Surrogate-model predictions

tetragonal ZrO₂ (space group P4₂/nmc, tetragonal), diffusion of interstitial ruthenium, q=+1 by surrogate r2SCAN => migration barrier 2.24 eV